Learned estimates of DFT results

ML-r2SCAN+rVV10 run on PaIn2TlCl8 (space group P2/m, No. 10) finished: mean electron mass = 26.0 electron masses
ML-r2SCAN+rVV10 run on Ce2CaS5 (space group Cmce, No. 64) finished: mean electron mass = 23.4 electron masses
ML-r2SCAN meta-GGA run on Tl2Mn3Se6O18 (space group P-1, No. 2) finished: mean electron mass = 3.5 electron masses
ML-r2SCAN meta-GGA run on OsSi2P4 (space group Pc) finished: mean electron mass = 0.52 electron masses